Estimates, from a fitted model

For each compound: ML-estimated thermal conductivity [W/(m K)]; ML-estimated Debye θ [K]; ML-estimated formation energy [eV/atom]; ML-estimated hardness [GPa]; ML-estimated melting point [K]
AsMoSb: 9.0 360 -0.19 6.3 1538
TlSn2Br5: 0.414 130 -0.87 0.386 559
Si0.6Ge0.4O2 (P4_2/mnm): 33.1 960 -2.65 26.1 1572
Na2TiSeO6: 2.30 480 -2.02 3.04 1161
Zn0.4Mg0.6Se: 3.78 260 -1.24 1.52 1530
Zn0.33Be0.67Se: 10.5 370 -0.90 3.29 1705
NaNdSe2: 2.41 240 -1.90 1.71 1649
Yb0.068Te0.32MoSe1.632: 9.1 230 -0.72 3.35 1488
H2HfSO6: 2.47 380 -2.09 3.30 1089
Ba3Zr2Se7: 0.69 220 -1.94 2.17 1704
NbAgSe2: 2.80 200 -0.71 1.70 1422
BaAg2SnTe4: 0.480 140 -0.64 1.15 1045
AgSmSe2: 0.85 210 -1.38 1.35 1438
Sn5Te6Se3S: 0.77 160 -0.29 1.10 883
Zr1.12Ir0.98In0.135Sb0.765: 4.91 260 -0.92 7.6 2021
Cd0.49Hg0.51Te: 1.26 140 -0.32 0.485 1053